Approximate values from a learned model for materials that may not exist (not first-principles results)

We ran ML-r2SCAN+rVV10 on MnPb$_4$ScSe$_{12}$ (No. 187) and found that its shear modulus is 12.4 GPa.
We ran ML-DFT (r2SCAN) on K$_2$MnS$_2$SnTe$_2$ (No. 5) and found that its shear modulus is 8.6 GPa.
When PtRuV$_2$ (No. 12) is calculated with ML-DFT (r2SCAN), the shear modulus is 109 GPa.
When Li2Zn3Hg3I12 (Aem2) is calculated with ML-DFT (r2SCAN), the shear modulus is 5.2 GPa.
We ran ML-DFT (r2SCAN) on BiInO$_3$ (No. 55) and found that its shear modulus is 53 GPa.
We ran ML-r2SCAN+rVV10 on Ge$_2$Sb$_2$Sr (No. 166) and found that its shear modulus is 31.6 GPa.
When CoHPrSn (No. 129) is calculated with ML-DFT (r2SCAN), the shear modulus is 45.2 GPa.
When CaTi7N8 (Fm-3m) is calculated with ML-DFT (r2SCAN), the shear modulus is 193 GPa.